Learned estimates of DFT results for known or invented materials (not calculations).

Within ML-r²SCAN, Ba$_{3}$Mg$_{9}$Ga$_{2}$Ir$_{14}$ [P$\bar{4}$m2, tetragonal] is found to have a solar absorptance at zero transmittance of 37.6 %.
Within ML-r²SCAN, Hf$_{2}$Sc$_{4}$Zn$_{14}$CoPd$_{8}$ [Imm2, orthorhombic] is found to have a solar absorptance at zero transmittance of 37.3 %.
PrMgCu$_{4}$Sn$_{3}$ [C2/m, monoclinic] was studied in ML-r²SCAN, where its solar absorptance at zero transmittance equals 41.3 %.
Cr$_{2}$V$_{3}$N [R$\bar{3}$, rhombohedral] was studied in ML-r²SCAN, where its solar absorptance at zero transmittance equals 39.1 %.